ML-r2SCAN+rVV10 predicts that amorphous Cu49Al31Nb13Si7 oxide (remark: a learned potential made the glass) has a formation energy per atom of -2.3 eV/atom.
ML-r2SCAN+U predicts that W2Rh3Li3Ba2F32 (space group P-1) has a conduction-band effective mass of 41 m0.
ML-r2SCAN+U and HSE06 predicts that TlMnF4·H2O (space group C2/c) has an electronic dielectric constant of 2.7.
ML-r2SCAN meta-GGA gives the (10-10) facet of Zn4Mg6La (space group P-6m2) a surface energy of 1.0 J m⁻².
ML-r2SCAN meta-GGA predicts that Zn4O3S (space group P1) has a r2SCAN-calculated ε_inf of 4.8.
ML-r2SCAN+rVV10 predicts that LiMg8GaSe2S8 (space group P2/m) has an estimated Eg of 1.7 eV.
ML-r2SCAN+rVV10 gives the (1 0 1) facet of La2Si (space group Pnma) a WF of 2.8 eV.
ML-r2SCAN+rVV10 gives LaCaO2I (space group P21/m) a bulk modulus B0 of 43 GPa.
ML-r2SCAN meta-GGA gives Na3AsSe4 (space group P-43m) an E_f of -0.8 eV/atom.
ML-HSE06+SOC gives In0.125Ga0.875As0.125Sb0.875/In0.8125Al0.125Ga0.0625As on InAs(001) (remark: this method failed a lab check) a VBO (In0.125Ga0.875As0.125Sb0.875 − In0.8125Al0.125Ga0.0625As) of 0.6 eV.
ML-r2SCAN with HSE06 band edges gives a Zr3Ga2 contact on InP(110) (remark: this method failed a lab check) a barrier height ΦBn of 0.3 eV.
ML-r2SCAN+rVV10 predicts that Ca3Ag2Br8 (space group R-3m) has an E_f of -1.7 eV/atom.
ML-r2SCAN, quasi-harmonic to first order gives Lu2Cr7N9 (space group R-3) a r2SCAN-calculated average linear thermal expansivity at T = 300 K of 6 10⁻⁶/K.
ML-r2SCAN meta-GGA gives a-LuGeSe (atomic ratio Lu:Ge:Se = 15:43:42) (remark: a learned potential made the glass) a static relative permittivity εr of 21.
ML-HSE06+SOC gives the junction between Ge0.90625Sn0.09375 and InP grown on Ge(001) (remark: this method failed a lab check) a VBO (Ge0.90625Sn0.09375 − InP) of 1.0 eV.
ML-r2SCAN meta-GGA gives Ta2ZrTeO10 (space group P1) a shear modulus G of 86 GPa.
ML-r2SCAN+rVV10 with HSE06 band edges gives Sb(0001)/Hf-terminated SrHfO3(010) a barrier height ΦBn of 3.4 eV.
ML-HSE06 hybrid DFT gives PbC2O4 (space group C2/c) (remark: without LO-TO splitting) a highest optical phonon frequency at Γ of 1650 cm-1.
ML-r2SCAN meta-GGA gives Al4Y2Ba6O15 (space group C2) (remark: without LO-TO splitting) a highest optical phonon frequency at Γ of 859 cm-1.
ML-r2SCAN meta-GGA predicts that the (1 0 -1) facet of Lu2O5Sn (space group C2/c) has a surface energy of 1.2 J m⁻².
ML-r2SCAN+rVV10 gives FeSc3O (space group Pm-3m) an E_f of -1.2 eV/atom.
ML-r2SCAN meta-GGA predicts that a MoNi4 contact on In2AsP(110) has an interfacial energy of 0.5 J m⁻².
an ML model of the study of adsorption in HSE06+D4 (starting from r2SCAN's structures) gives the (110) surface of MgSc3Ge6Pd6 (space group Fm-3m) an adsorption energy of oxygen from HSE06 with the D4 dispersion correction of -1.7 eV.
ML-r2SCAN meta-GGA predicts that Zr4N (space group P-3m1) has an E_f of -0.8 eV/atom.